Surrogate-model predictions

InP in F-43m, Hf interstitial, q = 0, zinc-blende
functional: surrogate r2SCAN
migration barrier: 1.35 eV

HfO2 in Pca21, N on interstitial sites with charge +3, polar orthorhombic
functional: ML-estimated HSE06
hopping barrier for long-range diffusion: 1 eV

SiC in P63mc, -1 state of Ni substituting Si and migrating via a Si vacancy, 4H
functional: estimated r2SCAN
migration barrier: 3.41 eV

ZrO2 in P21/c, Ni_Zr–V_Zr pair with charge +2, monoclinic
functional: ML-estimated r2SCAN
migration barrier: 2.79 eV